Estimates, from a fitted model

# ML-estimated ΔH_f [eV/at.]; ML-estimated modulus of compression [GPa]; ML-estimated Debye temperature Θ_D [kelvins]; ML-estimated Young modulus [GPa]
Ag1 F4 Ho1 = -3.27 88 280 73
GdY = -0.09 39.6 196 58
Cl2 Eu1 I4 Pt1 Tl2 = -1.10 19.1 109 20.8
Cl15 Co1 Tc3 = -0.91 14.7 178 21.8
scandium iodide = -1.40 13.9 134 23.5
Ta₀.₉Zr₀.₁ = -0.04 180 248 166
Br4 Pt1 Tl2 = -0.73 14.2 107 17.8
Eu15 Se22 = -1.98 65 208 66
Cs2 Mo1 O6 (C2/m) = -1.54 24.6 178 24.3
Sb5 Se9 = -0.23 29.8 174 34.8
Al2 Zn1 = -0.05 76 386 86
Ru2 Y1 = -0.26 174 263 120
Sn1 Ti4 = -0.30 113 346 128
As1 F4 K1 = -2.51 13.5 209 20.9
Cd1 Na1 = -0.09 20.0 168 19.9
Li6InSbTe6 = -0.79 22.5 179 27.6
K1 S3 = -0.63 14.7 218 21.5
Na3Tl3Fe2Te2Se3 = -0.60 25.5 153 31.3
Co1 F4 Li2 = -2.83 66 499 84
Se₀.₇₆Te₀.₂₄ (P3₁21) = -0.02 17.7 159 35.9
Cl17 Co2 Cs4 La3 = -2.24 19.0 173 23.3
AgSi = 0.09 92 306 103
RbAsS2 = -0.74 14.4 165 18.9
Er1 K3 Se3 = -1.68 24.4 183 29.1
Ta5 Zr1 = -0.01 171 240 149
Pb2 W1 (Fddd) = 0.33 84 160 84
AgGa5Te8 = -0.42 35.0 196 47.4
LuInO3 = -2.91 172 399 182
Mn1 N1 Ni2 = -0.18 169 387 182
Cu1 O13 Se6 = -0.86 30.9 267 44.2
Gd1 O3 Rh1 = -2.45 191 414 200
Er1 I1 O1 = -2.99 41.5 201 61